Surrogate-model predictions

estimated r²SCAN+rVV10 gives Pm-3n Mo3Ge(100) on Pm-3m MgAg(100) a work of separation of 2.63 J/m².
estimated r²SCAN+rVV10 predicts that the hexagonal Zr(0001)/B2 PrMg(111) interface has a work of separation of 2.51 J/m².
estimated r²SCAN+rVV10 gives P4/mcc NbTe4(100) on Pm-3n V3Ge(100) a work of separation of 2.35 J/m².
estimated r²SCAN+rVV10 gives the cubic BaMoO₃(100)/hexagonal NdGa₂(101̄2) interface a work of separation of 2.46 J/m².
estimated r²SCAN+rVV10 predicts that I41md NbAs(001) on Cmc21 MoP2(010) has a work of separation of 3.59 J/m².
estimated r²SCAN+rVV10 gives the cubic Co₂MnSi(110)/cubic CdTe(110) interface (remark: this method failed a lab check: work of separation) a work of separation of 1.3 J/m².
estimated r²SCAN+rVV10 gives the tetragonal HgCdTe₂(100) [zincblende (110)]/orthorhombic YBO₃(100) interface a work of separation of 0.85 J/m².
estimated r²SCAN+rVV10 gives Fm-3m Fe3Al(110) on Fd-3m MgRh2O4(110) (remark: this method failed a lab check: work of separation) a work of separation of 3.57 J/m².
estimated r²SCAN+rVV10 predicts that C2/c ZrMo2O8(001) on Fm-3m SrF2(110) has a work of separation of 0.81 J/m².
estimated r²SCAN+rVV10 gives the hexagonal SrPd₅(101̄0)/cubic YB₆(110) interface a work of separation of 3.3 J/m².
estimated r²SCAN+rVV10 predicts that the orthorhombic Zr₂Se(010)/hexagonal MoTe₂(0001) interface (remark: this method failed a lab check: work of separation) has a work of separation of 1.09 J/m².
estimated r²SCAN+rVV10 predicts that Pm-3m BaSnO3(100) on I4/mcm KN3(001) has a work of separation of 0.67 J/m².